This document contains no calculations or measurements, only machine-learned estimates of what each named method would give. Some random noise has been added.

The binding energy (positive if bound) for neutral pair from neutral constituents for Y on Ge's site next to interstitial Al in diamond-cubic Ge (Fd-3m), according to ML-estimated HSE06, is 3.5 eV.
The ML-estimated HSE06 prediction for the interstitial binding energy (relative to the existing neutral cluster and a distant neutral interstitial, positive if bound) of vanadium at an interstitial site attached to a cluster of four Te substituted next to a vacancy in diamond-cubic germanium is 1.4 eV.
ML-estimated HSE06 interstitial trapping energy for Si-I containing one Mn atom in an interstitial position attached to the vacancy-dopant cluster GaV (remark: all defects neutral): about 3.0 eV.
With the ML-estimated HSE06 functional, the binding energy (positive if they attract) (between neutral defects) for the Mg–Pd complex (Mg_Si–Pdᵢ) in Si works out to 1.89 eV.
The value we adopt for the ML-estimated HSE06 complex binding energy (neutral defects, isolated defects minus complex) of the In_Ge–Oᵢ center in zinc-blende GeSi (long-range-ordered alloy) is 0.5 eV.
